These calculated values have been blurred a little, so none is exact

HfZrO4 in Pc, C on O's site next to N on O's site, an ordered alloy by approximate HSE06 hybrid DFT (remark: a level of C_O–N_O may be missing) => pairing energy (positive means attraction) for C_O′′ + N_O′ → (C_O-N_O)′′′ -0.37 eV